Estimated by a model fitted to DFT

Crystal & Space group & System & Functional & Remark & Result \\
\hline
zinc-blende SiGe & F-43m & interstitial Cr next to interstitial F, an ordered alloy & surrogate HSE & shallow levels aren't counted & (+/0) donor level above the valence band 0.41 eV \\
hafnium(IV) oxide & Pca2$_{1}$ & lutetium at the hafnium position paired with zirconium at the hafnium position & ML-estimated HSE & shallow levels aren't counted & (+/0) donor level above the valence band 0.46 eV \\
4H-carborundum & - & phosphorus at the carbon position paired with platinum at the carbon position & ML-HSE & shallow levels aren't counted & acceptor ionization energy (0/-) 2.56 eV \\
corundum (aluminum(III) oxide) & - & phosphorus at the aluminum position paired with selenium at the oxygen position & estimated HSE & shallow levels aren't counted & (2+/0) transition level above the valence band 4.77 eV \\